These calculated values have been blurred a little, so none is exact.

Our approximate HSE06 estimate of the segregation energy (from the interior of Si) for C in place of Ge or Si at the interface of Si0.5Ge0.5 on Si(111) (1.95×10¹⁴ per cm²) (remark: the alloy is an ordered stand-in) is about -0.1 eV.
Within the approximate r2SCAN (Ansatz, on VASP's structure) approximation, the shift of the electron barrier for substitutional P on Si site 3 (4 Si neighbours) in plane 5 of the a-Ti₀.₅₀(Si,Ge)0.50/Si₀.₅Ge₀.₅ interface (wide sample 4) takes the value -0.22 eV.
When Cd in place of Ga or In at the interface of In0.25Ga0.75N on GaN(0001) (2.85×10¹⁴ per cm²) (remark: a nearly equal site gives another shift) is treated with approximate HSE06, the energy relative to the main interface site (in place of In, in the second atomic layer of In0.25Ga0.75N) is about 0.0 eV.
The short answer is that the approximate r²SCAN migration barrier (in all three dimensions) for Hf migration by the interstitial mechanism in In2O3 (Ia-3, bixbyite, charge +4) (remark: In r2SCAN a form with the displaced host atom further from the guest, or the host further rearranged, lies up to 0.9 eV below the lowest compact form) is about 1.7 eV.
If approximate r²SCAN is used for Ag on the Cd site adjacent to a Cd vacancy in zinc-blende CdTe (F4̄3m) (remark: Ag_Cd–v_Cd can rearrange into a lower defect), the resulting transition level above valence band (-1/-2) is 0.8 eV.
The predicted transition level below conduction band (0/-2) for In on the Hf site adjacent to a Cu interstitial in monoclinic HfO₂ (remark: the host may rearrange around In_Hf–Cu_i(-2)), using approximate HSE06, is about 0.41 eV.
Entry for S in place of As at the interface of In0.25Ga0.75As on GaAs(001) (1.56×10¹⁴ per cm²): approximate HSE06 energy relative to the main interface site (in place of As, in the interior of In0.25Ga0.75As) = 0.0 eV.
Approximate r²SCAN predicts the migration barrier (within the (0 0 1) plane) for diffusion of Ta-site Pt via Ta vacancies in WC-type TaN to be about 3.40 eV.
The approximate r²SCAN functional places the upper bound on the migration barrier (in all three dimensions) for Au hopping between interstitial positions in rhombohedral YOF (q = +1) at about 2.64 eV.
Within the approximate HSE06 approximation, the metastable transition level below conduction band (-2/-3) for Ca on the Hf site adjacent to a Cu interstitial in baddeleyite-type HfO₂ takes the value 0.5 eV.
What does approximate r²SCAN give for the binding energy (positive if they attract) (C_N(-1) + Mg_B(-1) → C_N–Mg_B(-2)) of C on the N site adjacent to Mg on the B site in h-BN (remark: C_N–Mg_B(-2) has rearranged away from the named sites)? 0.76 eV.
